Surrogate-model predictions

compound	space group	system	theory	result
2H-WSe2	-	vacancy left by a missing Se atom as a nearest neighbour of the Sc_W substitutional defect	surrogate HSE06	binding energy associated with Sc_W(0) + v_Se(0) → Sc_W–v_Se(0) 0.93 eV
4H-SiC	P63mc	F at an interstitial site in the first coordination shell of the N_Si substitutional defect	surrogate HSE06	binding energy (positive if they attract) (Fermi level at the conduction band's bottom) 0.55 eV
α-quartz SiO2	P3221	P on Si's site next to Sr on Si's site	ML-HSE06	binding energy (positive if they attract) (P_Si(+1) + Sr_Si(-2) → P_Si–Sr_Si(-1)) 2.58 eV
zinc-blende InP	-	Zr_In substitutional defect directly beside the K interstitial	ML-HSE06	binding energy (positive if they attract) (Fermi level at mid-gap) -0.29 eV
tetragonal rutile SnO2	-	first-neighbour pair formed by Zr substituting for Sn and the Sn-on-O substitution	ML-predicted HSE06	binding energy of the complex formed via Sn_O(0) + Zr_Sn(0) → Sn_O–Zr_Sn(0) 0.34 eV
monoclinic HfO2	-	Y on Hf's site next to interstitial Mn	ML-estimated HSE06	binding energy for all-neutral constituents 3.39 eV
Ge-I	-	V_Ge defect and the Ru_Ge substitutional defect side by side	surrogate HSE06	binding energy (positive if they attract) (Ru_Ge(+1) + v_Ge(-2) → Ru_Ge–v_Ge(-1)) 2.2 eV
α-Al2O3	R-3c	one Mn atom in an interstitial position with a single Cu interstitial as its nearest neighbour	ML-estimated HSE06	neutral-state association energy 2 eV